Output of a DFT surrogate (not calculations).

Within ML-r2SCAN meta-GGA, GdP<sub>2</sub>RbS<sub>6</sub> (P-1) is found to have a mean lattice thermal conductivity with one isotope of each element at 300 K by the Boltzmann equation in r2SCAN of 0.80 W/(m K).

Within ML-r2SCAN meta-GGA, Ac<sub>2</sub>AlO<sub>6</sub>Sc (C2/c) (at 300 K) is found to have an isotopically pure lattice thermal conductivity of 4.2 W/(m K).